Machine-learning estimates for real and hypothetical materials (not simulated directly):

According to ML-HSE06 + SOC, the AlSb<sub>0.6875</sub>As<sub>0.3125</sub>/Al<sub>0.5</sub>In<sub>0.5</sub>As heterojunction on a (001) Ge substrate (remark: this method failed a lab check) has a conduction band discontinuity ΔE<sub>c</sub> (positive if higher in In<sub>0.5</sub>Al<sub>0.5</sub>As) of 0.03 eV.
At the ML-DFT (r2SCAN) level, Y<sub>5</sub>CoRh<sub>4</sub> (#71) shows a shear elastic modulus of 42.7 GPa.